Surrogate-model predictions

P63/mmc TiSe(10-10) on I4/mmm WSi2(001) / surrogate r2SCAN+rVV10 / work of separation 1.5 J/m²
P-4m2 AlGaAs2(112) [zincblende (110)] on P-4m2 AlInAs2(112) [zincblende (110)] / surrogate r2SCAN+rVV10 / work of separation 1.7 J/m²
tetragonal BaTiO₃(210) covered by V₈N(110) / surrogate r2SCAN+rVV10 (remark: this method failed a lab check: work of separation) / work of separation 2.6 J/m²
RbH(100) covered by Pt₂B(0001) / surrogate r2SCAN+rVV10 (remark: this method failed a lab check: work of separation) / work of separation 1.3 J/m²
Rh(001)/Al-terminated Ta₂AlC(0001) interface / surrogate r2SCAN+rVV10 (remark: this method has passed no lab check, and failed one on pairs that react) / work of separation 5.7 J/m²
Pm-3m TiRu(110) on P42/mnm TiO2(110) / surrogate r2SCAN+rVV10 (remark: this method failed a lab check: work of separation) / work of separation 2.6 J/m²
P4/mmm MnIr(110) on Pmn21 WTe2(001) / surrogate r2SCAN+rVV10 / work of separation 1.4 J/m²
Fdd2 PdF4(010) on Fm-3m Cs2GeF6(111) / surrogate r2SCAN+rVV10 / work of separation 0.3 J/m²
I-42d CuGaTe2(110) on P4/nmm Ba2OTe(001) / surrogate r2SCAN+rVV10 / work of separation 0.3 J/m²
R-3m CuInO2(01-12) on Pmn21 Cu2CdSiS4(010) / surrogate r2SCAN+rVV10 / work of separation 0.7 J/m²
P6/mmm YCo5(0001) on P-3m1 SrMg2Sb2(0001) / surrogate r2SCAN+rVV10 (remark: this method failed a lab check: work of separation) / work of separation 2.5 J/m²
PdSe₂(001) covered by Co₂MnAl(100) / surrogate r2SCAN+rVV10 (remark: this method failed a lab check: work of separation) / work of separation 2.2 J/m²
KZnF₃(100) covered by NaYS₂(0001) / surrogate r2SCAN+rVV10 / work of separation 0.8 J/m²
Pm-3m Ni3Ge(111) on P-3m1 CaCd2As2(0001) / surrogate r2SCAN+rVV10 (remark: this method failed a lab check: work of separation) / work of separation 1.6 J/m²
ScPtSb(110) covered by Co₂B(110) / surrogate r2SCAN+rVV10 (remark: this method failed a lab check: work of separation) / work of separation 3.2 J/m²
CoAl(110)/YTaO₄(1̄11) interface / surrogate r2SCAN+rVV10 (remark: this method failed a lab check: a work of adhesion's change between two substrates) / work of separation 0.8 J/m²